Machine-learning estimates, not calculations

compound, theory, remark, interfacial work of separation [J/m^2]
Fm-3m Co2MnSn(110) on R3m BaTiO3(11-20), ML-r²SCAN+rVV10, this method failed a lab check: work of separation, 1.61
YH2(110) (Fm-3m)/PdCoO2(0001) (R-3m) interface, ML-r²SCAN+rVV10, -, 4.42
Sr2NBr(10-14) (R-3m)/MgF2(101) (P4_2/mnm) interface, ML-r²SCAN+rVV10, -, 0.54
Pt3Si(110) (C2/m)/AgScSe2(10-12) (P-3m1) interface, ML-r²SCAN+rVV10, this method failed a lab check: work of separation, 1.43
P63/mmc TaS2(0001) on P-3m1 BaMg2Sb2(10-11), ML-r²SCAN+rVV10, this method failed a lab check: work of separation, 0.78
CoAl(110) on Na2O(111) (antifluorite structure), ML-r²SCAN+rVV10, this method failed a lab check: a work of adhesion's change between two substrates, 0.6
P63/mmc Nb2AlC(0001) on R-3m AgScO2(0001), ML-r²SCAN+rVV10, this method failed a lab check: work of separation, 2.46
V3B4(001) (Immm)/MgAu(100) (Pm-3m) interface, ML-r²SCAN+rVV10, -, 3.05
Nb(110) (Im-3m)/Mg3Sb2(10-11) (P-3m1) interface, ML-r²SCAN+rVV10, this method failed a lab check: work of separation, 2.09
WB(112) (I4_1/amd)/SrSe(100) (Fm-3m) interface, ML-r²SCAN+rVV10, this method failed a lab check: work of separation, 1.26
CoAl(110) (Pm-3m)/CoSn(10-10) (P6/mmm) interface, ML-r²SCAN+rVV10, -, 3.07
K(110)/BaWO4(001) (scheelite type), ML-r²SCAN+rVV10, this method failed a lab check: a work of adhesion's change between two substrates, 0.46
Cu(100) (Fm-3m)/BaMg2As2(0001) (P-3m1) interface, ML-r²SCAN+rVV10, this method failed a lab check: work of separation, 1.46
Pd3Te2(110) (Cmcm)/MgGeO3(11-1) (C2/c) interface, ML-r²SCAN+rVV10, this method failed a lab check: work of separation, 0.85
CsAu(110) (Pm-3m)/LaYO3(001) (Pnma) interface, ML-r²SCAN+rVV10, -, 0.86
Pt2Ge3(201) (Pnma)/CaO(100) (Fm-3m) interface, ML-r²SCAN+rVV10, this method failed a lab check: work of separation, 0.97